Pb3Ca on amorphous SiO2 / ML-r²SCAN (remark: a learned potential made the glass) / unrelaxed work of separation 0.89 J/m²
crystalline Ti₃SiC₄/Al₂O₃ gate stack / ML-r²SCAN (remark: a learned potential made the glass) / unrelaxed work of separation 1.90 J/m²
largely disordered CaZr/Al₂O₃ gate stack / ML-r²SCAN (remark: a learned potential made the glass) / unrelaxed work of separation 3.83 J/m²
Nb₃Y/HfO₂ gate stack / ML-r²SCAN (remark: a learned potential made the glass) / unrelaxed work of separation 3.32 J/m²
Zr3Ni on amorphous HfO2 with 2 O/nm² between them / ML-r²SCAN (remark: a learned potential made the glass) / unrelaxed work of separation 3.68 J/m²
crystalline HfAlN₂/ZrO₂ gate stack / ML-r²SCAN (remark: a learned potential made the glass) / unrelaxed work of separation 3.55 J/m²
Pb₃Pt/HfO₂ gate stack / ML-r²SCAN (remark: a learned potential made the glass) / unrelaxed work of separation 0.25 J/m²
largely disordered HfRu/Al₂O₃ gate stack / ML-r²SCAN (remark: a learned potential made the glass) / unrelaxed work of separation 3.81 J/m²
LaSi/ZrO₂ gate stack / ML-r²SCAN (remark: a learned potential made the glass) / unrelaxed work of separation 3.13 J/m²
LuSi₃/Al₂O₃ gate stack / ML-r²SCAN (remark: a learned potential made the glass) / unrelaxed work of separation 1.69 J/m²
IrPd/HfO₂ gate stack / ML-r²SCAN (remark: a learned potential made the glass) / unrelaxed work of separation 1.34 J/m²
Cd3Fe on amorphous ZrO2 / ML-r²SCAN (remark: a learned potential made the glass) / unrelaxed work of separation 0.55 J/m²
Sc3In on amorphous Al2O3 / ML-r²SCAN (remark: a learned potential made the glass) / unrelaxed work of separation 3.35 J/m²
ZrMo/HfO₂ gate stack / ML-r²SCAN (remark: a learned potential made the glass) / unrelaxed work of separation 3.31 J/m²
Pd3Si on amorphous HfO2 / ML-r²SCAN (remark: a learned potential made the glass) / unrelaxed work of separation 1.03 J/m²
crystalline Nb₃HfC₄/Al₂O₃ gate stack / ML-r²SCAN (remark: a learned potential made the glass) / unrelaxed work of separation 1.28 J/m²